Machine-learning estimates for known or invented materials.

With ML-r2SCAN+rVV10, we obtain for GaSr2GeN (P2_1/m, No. 11) an average LTC at room temperature excluding isotope scattering, from r2SCAN Boltzmann transport calculations of 4.1 W m⁻¹ K⁻¹. With ML-r2SCAN+rVV10, we obtain for B2Pb6SeO11 (C2, No. 5) a hole mass of 3.4 m_e. With ML-r2SCAN with HSE06's shift, we obtain for amorphous SiBON (35.2 at.% Si, 1.5 at.% B, 45 at.% O and 18.4 at.% N) (remark: a learned potential made the glass; this method failed a lab check) a predicted E_g (Tauc) of 5.49 eV. With ML-r2SCAN+rVV10, we obtain for ML GeS supported on Zn(0001) a work per unit area to rigidly separate the interface of 0.54 J m⁻². Calculations on Mg2HgTe3 (Fdd2) with ML-r2SCAN yield a clamped-ion permittivity ε_∞ computed with the r2SCAN functional of 6.61. Calculations on Nd3InS6 (Cmc21) with ML-HSEsol yield a high-frequency dielectric constant of 5.80. Calculations on Cd3TlRb10Cl17 (Pnma, No. 62) with ML-r2SCAN+rVV10 yield a hole mass of 7.2 m_e. With ML-r2SCAN, we obtain for the (110) facet of Ga3Li4Ge3O12Br (P-43n, No. 218) (from the bulk band edges) an ionisation energy of 7.88 eV.